# ML estimates for materials that may not exist

tetragonal Sc2OH4 (I-4, No. 82) | ML-r²SCAN | hole mass 0.80 m_e
Sr2Cd(BO3)2 (C2/m), (11-2) surface, from the bulk band edges | ML-r²SCAN | ionization energy 5.51 eV
P-4m2 AlGaAs2(100) [zincblende (110)]/R-3m NaTmS2(10-14) | ML-r2SCAN+rVV10 with HSE06 band edges (remark: 4f levels left out) | valence offset (film less substrate) 1.75 eV
monoclinic Ga11SiO18 (Cm, No. 8), (20-1) face | ML-r²SCAN | surface energy 0.73 J/m2
a-SiO2/(Ag,Sr)Ox/a-HfO2 (Ag:Sr = 50:50 in the interlayer) | ML-r²SCAN (remark: a learned potential made the glass; this method failed a lab check; the HfO2 is largely crystalline) | threshold shift -1.169 V
orthorhombic ordered Ga0.5Sc0.5N (Pmc21, No. 26), Sn dopant on a Ga site | ML-r2SCAN with HSE06 band edges (remark: further charges may be stable) | transition level above valence band (+1/0) 3.33 eV
C3H7Cl3O5 (C2/c) | ML-r2SCAN+rVV10 | estimated band gap 4.48 eV
monoclinic RbNaTiSe3 (C2/c, No. 15) | ML-r²SCAN | static dielectric constant 12.4
(NO2)BiF6 (Cmmm) | ML-HSE | estimated band gap 5.00 eV
monoclinic LaBiO2Se (P21/m, No. 11) | ML-r2SCAN+rVV10, averaged at 300 K | mean hole mass 1.14 mₑ
non-crystalline In13.6Bi12.4Ti11.7O62.3 | ML-r²SCAN (remark: a learned potential made the glass) | static dielectric constant 23.9
cubic TlZnF3 (Pm-3m, No. 221), (100) face | ML-r²SCAN | surface energy 0.40 J/m2